Crystal  Theory  Mass density ρm [g cm⁻³]
amorphous Sb7Ga7Se43Te43  an ML model of a learned potential  5.2
amorphous As35Ga17Se48  an ML model of a learned potential  4.5
amorphous Al0.47Si0.45Y0.08O1.73  an ML model of a learned potential  2.7
amorphous As0.49S0.51  an ML model of a learned potential  3.2
amorphous Ge0.37Sb0.1Te0.15Se0.38  an ML model of a learned potential  5.0
amorphous Ge0.24Te0.76  an ML model of a learned potential  5.3
non-crystalline Al$_2$O$_3$-MgO-SiO$_2$-TiO$_2$ (molar ratio 33.3:40:20:6.7)  an ML model of a learned potential  2.8
amorphous Ge0.14Si0.09Sb0.25Se0.52  an ML model of a learned potential  4.6
amorphous Si0.47La0.34Ti0.19O1.83  an ML model of a learned potential  4.1
amorphous tantalum silicon yttrium oxynitride (Si/(Ta+Si+Y) = 0.28, Y/(Ta+Si+Y) = 0.23, N/(N+O) = 0.18)  an ML model of a learned potential  5.9
amorphous Ge0.14As0.07Se0.26S0.53  an ML model of a learned potential  2.9
amorphous As0.26Te0.74  an ML model of a learned potential  5.6